Output of a DFT surrogate

ML-r²SCAN on a learned potential's paths run on Mo2Zr in P6/mmm, No. 191, diffusion of interstitial Mo, path: the easiest finished: activation energy for migration = 0.4 eV
ML-r²SCAN run on Al3Sn2F17 in C2/m finished: effective mass of electrons = 0.8 m₀